Task: estimate the ML-r2SCAN+rVV10 with HSE06 band edges result for the Al(100)/ML SnS contact (remark: this method failed a lab check).
Answer: n-SBH 0.94 eV

Q: What does ML-r2SCAN give for monoclinic potassium magnesium cadmium phosphide K4Mg3CdP4 (space group P21/m, monoclinic) (at T = 300 K)?
A: The isotopically pure lattice thermal conductivity is 1.81 W/(m K).